Surrogate-model predictions for known or invented materials

AcN [P63mc]; ML-r2SCAN+rVV10; mean lattice thermal conductivity with one isotope of each element at 300 K by the Boltzmann equation in r2SCAN: 26.9 W/(m K)
Rh8MgGeSi2(001) surface [Pm]; ML-DFT (r2SCAN); surface energy: 1.93 J/m2
Ru2Zn3SmF12 [R-3m]; ML-hybrid DFT (HSE06) (remark: 4f levels left out); estimated band gap: 1.05 eV
amorphous Si0.61Fe0.22B0.17; ML-DFT (r2SCAN) (remark: a learned potential made the glass); density: 4.59 g/cm³
Pm-3m NdHg(100)/Fddd Gd2Te3(001) contact; ML-r2SCAN+rVV10 with HSE06 band edges (remark: this method failed a lab check; 4f levels left out); electron barrier: -0.01 eV
LiSrCu2As2 [C2/m]; ML-DFT (r2SCAN); shear modulus: 38.5 GPa
Ca21LaTi7P [Pnma]; ML-r2SCAN+rVV10; plasma frequency: 1.08 eV
Hf4PtGe [P4/mcc]; ML-DFT (r2SCAN); estimated band gap: 0.00 eV